Approximate values from a learned model for real and hypothetical materials (not simulated directly):

Crystal, Symmetry, Functional, Electron effective mass m_n* (density of states) [m_0]
AlI2Cl, "C2/m, No. 12", ML-r2SCAN+rVV10, 1.38
Cs2LiAlAs2, "Ibam, No. 72", ML-r2SCAN+rVV10, 0.80
La2O3, Fddd, ML-r2SCAN+rVV10, 0.76
Fe5V(TaO4)6, "P1, No. 1", ML-r2SCAN+U, 8.8
Ga2Rh2Se3S3, "P3121, No. 152", ML-r2SCAN+rVV10, 1.89
Ra4Fe2WMoO12, "R-3m, No. 166", ML-r2SCAN+U, 3.0
CsKSiSeS2, C2/m, ML-r2SCAN+rVV10, 1.43
Ba2AtF3, "Cmcm, No. 63", ML-DFT (r2SCAN), 0.47
Ge8H12N2NiSe4S2, P21, ML-r2SCAN+rVV10, 4.4
Cs8La6Np4Se21, "R32, No. 155", ML-r2SCAN+rVV10, 7.1
HoCrS3, P21, ML-DFT (r2SCAN), 0.94
Ce2Ge2O7, P21/c, ML-r2SCAN+U, 0.79
C4H2Cl2Al2, P-4, ML-r2SCAN+rVV10, 3.0
C19H10ClNO4, "Cc, No. 9", ML-r2SCAN+rVV10, 8.6
Ba2AlH6, "Cmce, No. 64", ML-DFT (r2SCAN), 1.48
Ca2HfS4, "Pbam, No. 55", ML-DFT (r2SCAN), 1.12
Na2Co(PO4)F, "P-1, No. 2", ML-r2SCAN+U, 26.1
Sc4Ti4Se3SO10, P-1, ML-DFT (r2SCAN), 2.8
VI4F, "I4/m, No. 87", ML-r2SCAN+rVV10, 3.5
C13H6F5NO2, "P-1, No. 2", ML-r2SCAN+rVV10, 7.3
Cs4TbSi4S4N9, C2/c, ML-r2SCAN+rVV10, 2.7
BaMg3Te3CO14, P6322, ML-DFT (r2SCAN), 0.62
BaAg2PbSeS3, P1, ML-r2SCAN+rVV10, 0.41
Ce2Sc2O5S2, I4/mmm, ML-DFT (r2SCAN), 12.5
Cd2Ti3O8, "Cm, No. 8", ML-DFT (r2SCAN), 3.0
GaAlS3, Cc, ML-r2SCAN+rVV10, 0.44
Mn2VAg2PdS6, "P-1, No. 2", ML-r2SCAN+rVV10, 3.2
Eu(BF4)Br, "C2/m, No. 12", ML-r2SCAN+rVV10, 0.51
RuSe2, Pa-3, ML-DFT (r2SCAN), 0.38
ordered Sn0.2Ge0.8Se, "Pnma, No. 62", ML-r2SCAN+rVV10, 0.63
CdAsP, "I212121, No. 24", ML-DFT (r2SCAN), 0.37
V3FeP6S3O21, "P1, No. 1", ML-r2SCAN+U, 15.7